Estimates, from a fitted model

compound | ML-estimated modulus of compression [gigapascals]
Li5TmTe2S8 is 34
Ni2W3C0.2N0.8 is 370
Yb0.4Pr0.6S is 73
GdPd1.5Rh1.5B0.44 is 160
Zr0.99Hf0.01SiO4 is 230
Li3AlBr6 is 18
Si2Cu (Fd-3m, no. 227) is 110
SrAgIO2 is 50
TeF2 is 26
Tm6Ge6Bi4O27 is 110
Mo1.96Zr0.1S3 is 100
Sc4GeTe4 is 52
CrGe3H2OF9 is 19
Na6Cd3As4 is 32
AsSeBr3F6 is 10
Na2Mg3Zn2NF9 is 80
Fe0.86Ga0.14AsO4 (C222_1, no. 20) is 66
K7O4 is 33
N5Ge3 is 250
MnTlTe2O7 (Cmcm, no. 63) is 90
Immm Fe0.99Cr0.01NiO2 is 170
B2CuSe4 is 67
tellurium disulfide is 16
Zn1.92Ti0.79Si0.25O4 is 150
Na2CaGe is 30
NiB2 is 240
Ge(Mo3S4)2 is 80
Ga2MoS6 is 24
Ba(FeO3)4 is 53
VCr2Sn is 130
DySbO4 is 160
Pnma NbO2Cl is 37